Here, TaSe (P-6m2) has an ML-estimated c lattice parameter of 2.952 Å.